{"formula": "Zr52Mo48 metallic glass", "xc": "ML-r²SCAN", "remark": "a learned potential made the glass", "material density [g cm⁻³]": 7.92}